Estimated by a model fitted to DFT

With ML-estimated HSE06, we obtain for a single B atom replacing Si paired with one Cu atom in an interstitial position at nearest-neighbour distance in α-quartz SiO2 a binding energy associated with B_Si(-1) + Cu_i(+1) → B_Si–Cu_i(0) of 1.67 eV. With surrogate HSE06, we obtain for a vacant Hf site in the first coordination shell of Be at an interstitial site in monoclinic HfO2 (P21/c) a binding energy at E_F = mid-gap of 4.56 eV.